Surrogate-model predictions

When TaB (001) [Cmcm] deposited on MgF2 (110) [P42/mnm] is calculated with ML-predicted r2SCAN+rVV10 (remark: this method failed a lab check: work of separation), the work per unit area to separate the interface into two free surfaces is 0.9 J/m2.
When Pbca PdS2(001) on Fm-3m BaTe(100) is calculated with ML-predicted r2SCAN+rVV10, the work per unit area to separate the interface into two free surfaces is 0.4 J/m2.
When TaB2 (10-11) [P6/mmm] deposited on Tm (0001) [P63/mmc] is calculated with ML-predicted r2SCAN+rVV10, the work per unit area to separate the interface into two free surfaces is 3.6 J/m2.
When Y(0001) on MgO(110) (rock salt structure) is calculated with ML-predicted r2SCAN+rVV10 (remark: this method failed a lab check: a work of adhesion's change between two substrates), the reversible work per unit area to separate the interface into two free surfaces is 2.3 J/m2.
When Pm-3m Pd3Sn(100) on C2/m PaOBr3(10-1) is calculated with ML-predicted r2SCAN+rVV10 (remark: this method failed a lab check: work of separation), the work per unit area to separate the interface into two free surfaces is 0.7 J/m2.
We ran ML-predicted r2SCAN+rVV10 on TlF (100) [Pbcm] deposited on Cr2O3 (01-12) [R-3c] and found that its work per unit area to separate the interface into two free surfaces is 0.5 J/m2.
When P42/mnm MoO2(100) on Pnnm Zr2Se(100) is calculated with ML-predicted r2SCAN+rVV10, the work per unit area to separate the interface into two free surfaces is 1.5 J/m2.
We ran ML-predicted r2SCAN+rVV10 on Ta2AlC (0001) [P63/mmc] deposited on SbI3 (10-11) [R-3] (remark: this method failed a lab check: work of separation) and found that its work per unit area to separate the interface into two free surfaces is 2.2 J/m2.